Task: estimate the ML-r2SCAN result for MgS₁₁ (space group P4/mmm, tetragonal).
Answer: formation enthalpy -0.17 eV/atom